Machine-learning estimates, not calculations

At the surrogate r2SCAN+rVV10 level, a film of Mo2GaC(0001) on Ti2GaC(0001) shows a separation work of 5.82 J/m2.